crystal; theory; remark; result
3C-SiC/Hf0.2Ti0.8O2 interface; ML-r2SCAN with hybrid band edges; "a learned potential made the glass; this method failed a lab check"; barrier height for electrons going from 3C-SiC to Ti0.8Hf0.2O2 0.88 eV
amorphous Be0.6Ti0.4O1.4 on monolayer WSe2; ML-r2SCAN with hybrid band edges; "a learned potential made the glass; this method failed a lab check"; barrier height for electrons going from WSe2 to Be0.6Ti0.4O1.4 0.52 eV
monolayer molybdenum disulfide/Sc0.6Sm0.4O1.5 interface; ML-r2SCAN with hybrid band edges; "a learned potential made the glass; this method failed a lab check; 4f levels left out"; barrier height for electrons going from MoS2 to Sc0.6Sm0.4O1.5 3.25 eV
germanium/Al0.8Mg0.2O1.4 interface; ML-r2SCAN with hybrid band edges; "a learned potential made the glass; this method failed a lab check"; barrier height for electrons going from Ge to Al0.8Mg0.2O1.4 2.75 eV
amorphous Hf0.9In0.1O1.19N0.51 on 4H-SiC; ML-r2SCAN with hybrid band edges; "a learned potential made the glass; this method failed a lab check"; barrier height for electrons going from 4H-SiC to Hf0.9In0.1O1.19N0.51 -0.12 eV
monolayer molybdenum ditelluride/Hf0.9Al0.1O1.95 interface; ML-r2SCAN with hybrid band edges; "a learned potential made the glass; this method failed a lab check"; barrier height for electrons going from MoTe2 to Hf0.9Al0.1O1.95 1.77 eV
4H-SiC/Al2Si2O7 interface; ML-r2SCAN with hybrid band edges; "a learned potential made the glass; this method failed a lab check"; barrier height for electrons going from 4H-SiC to Al2Si2O7 1.93 eV
gallium nitride/BeGeO3 interface; ML-r2SCAN with hybrid band edges; "a learned potential made the glass; this method failed a lab check"; barrier height for electrons going from GaN to BeGeO3 1.71 eV
gallium nitride/Sc0.9Sr0.1O1.45 interface; ML-r2SCAN with hybrid band edges; "a learned potential made the glass; this method failed a lab check"; barrier height for electrons going from GaN to Sc0.9Sr0.1O1.45 1.80 eV
silicon/Si0.7Al0.3O1.13N0.48 interface; ML-r2SCAN with hybrid band edges; "a learned potential made the glass; this method failed a lab check"; barrier height for electrons going from Si to Si0.7Al0.3O1.13N0.48 2.11 eV
amorphous Y0.7Ba0.3O1.35 on GaN; ML-r2SCAN with hybrid band edges; "a learned potential made the glass; this method failed a lab check"; barrier height for electrons going from GaN to Y0.7Ba0.3O1.35 1.38 eV
amorphous B2Sr2O5 on GaN; ML-r2SCAN with hybrid band edges; "a learned potential made the glass; this method failed a lab check"; barrier height for electrons going from GaN to B2Sr2O5 2.32 eV
Si3Ge/PN0.65O1.52 interface; ML-r2SCAN with hybrid band edges; "a learned potential made the glass; this method failed a lab check"; barrier height for electrons going from Si3Ge to P1O1.52N0.65 3.72 eV
4H-SiC/Si0.6Tb0.4O1.8 interface; ML-r2SCAN with hybrid band edges; "a learned potential made the glass; this method failed a lab check; 4f levels left out"; barrier height for electrons going from 4H-SiC to Si0.6Tb0.4O1.8 1.86 eV
indium arsenide/Y0.9Al0.1O1.29N0.14 interface; ML-r2SCAN with hybrid band edges; "a learned potential made the glass; this method failed a lab check"; barrier height for electrons going from InAs to Y0.9Al0.1O1.29N0.14 2.98 eV
amorphous B0.6Co0.4O1.3 on 4H-SiC; ML-r2SCAN with hybrid band edges; "a learned potential made the glass; this method failed a lab check"; barrier height for electrons going from 4H-SiC to B0.6Co0.4O1.3 1.62 eV
monolayer molybdenum disulfide/Si0.8In0.2O1.9 interface; ML-r2SCAN with hybrid band edges; "a learned potential made the glass; this method failed a lab check"; barrier height for electrons going from MoS2 to Si0.8In0.2O1.9 1.44 eV
4H-SiC/Ge0.9Nb0.1O2.05 interface; ML-r2SCAN with hybrid band edges; "a learned potential made the glass; this method failed a lab check"; barrier height for electrons going from 4H-SiC to Ge0.9Nb0.1O2.05 0.26 eV
gallium phosphide/Si2Ta2O9 interface; ML-r2SCAN with hybrid band edges; "a learned potential made the glass; this method failed a lab check"; barrier height for electrons going from GaP to Si2Ta2O9 1.16 eV
gallium nitride/Pr0.7Ti0.3ON0.43 interface; ML-r2SCAN with hybrid band edges; "a learned potential made the glass; this method failed a lab check; 4f levels left out"; barrier height for electrons going from GaN to Pr0.7Ti0.3O1N0.43 1.01 eV
4H-SiC/Sc0.7Ga0.3O1.5 interface; ML-r2SCAN with hybrid band edges; "a learned potential made the glass; this method failed a lab check"; barrier height for electrons going from 4H-SiC to Sc0.7Ga0.3O1.5 0.36 eV
4H-SiC/Ta0.9Hf0.1O2.45 interface; ML-r2SCAN with hybrid band edges; "a learned potential made the glass; this method failed a lab check"; barrier height for electrons going from 4H-SiC to Ta0.9Hf0.1O2.45 0.37 eV
amorphous Si0.6Hf0.4O1.71N0.19 on 4H-SiC; ML-r2SCAN with hybrid band edges; "a learned potential made the glass; this method failed a lab check"; barrier height for electrons going from 4H-SiC to Si0.6Hf0.4O1.71N0.19 1.83 eV
amorphous Nb0.8Y0.2O2.3 on GaN; ML-r2SCAN with hybrid band edges; "a learned potential made the glass; this method failed a lab check"; barrier height for electrons going from GaN to Nb0.8Y0.2O2.3 0.94 eV
gallium nitride/Sc0.9Y0.1O1.5 interface; ML-r2SCAN with hybrid band edges; "a learned potential made the glass; this method failed a lab check"; barrier height for electrons going from GaN to Sc0.9Y0.1O1.5 1.66 eV
gallium nitride/Ti0.8Sr0.2O1.8 interface; ML-r2SCAN with hybrid band edges; "a learned potential made the glass; this method failed a lab check"; barrier height for electrons going from GaN to Ti0.8Sr0.2O1.8 0.96 eV
gallium nitride/Be0.4Zn0.6O interface; ML-r2SCAN with hybrid band edges; "a learned potential made the glass; this method failed a lab check"; barrier height for electrons going from GaN to Zn0.6Be0.4O1 0.49 eV
amorphous Ho0.7Mg0.3O1.35 on GaN; ML-r2SCAN with hybrid band edges; "a learned potential made the glass; this method failed a lab check; 4f levels left out"; barrier height for electrons going from GaN to Ho0.7Mg0.3O1.35 1.25 eV
4H-SiC/Sr0.5Nb0.5O1.07N0.46 interface; ML-r2SCAN with hybrid band edges; "a learned potential made the glass; this method failed a lab check"; barrier height for electrons going from 4H-SiC to Sr0.5Nb0.5O1.07N0.46 -0.26 eV
amorphous Hf0.7Sc0.3O1.85 on monolayer WS2; ML-r2SCAN with hybrid band edges; "a learned potential made the glass; this method failed a lab check"; barrier height for electrons going from WS2 to Hf0.7Sc0.3O1.85 2.07 eV
monolayer molybdenum disulfide/Al0.7Dy0.3O1.5 interface; ML-r2SCAN with hybrid band edges; "a learned potential made the glass; this method failed a lab check; 4f levels left out"; barrier height for electrons going from MoS2 to Al0.7Dy0.3O1.5 2.80 eV
Si3Ge/Y0.9Hf0.1O1.55 interface; ML-r2SCAN with hybrid band edges; "a learned potential made the glass; this method failed a lab check"; barrier height for electrons going from Si3Ge to Y0.9Hf0.1O1.55 1.85 eV